Machine-learning estimates, not calculations

Si, (Naᵢ + Coᵢ) complex by ML-estimated DFT-HSE06 => binding energy (positive if they attract) (between neutral defects) 0.23 eV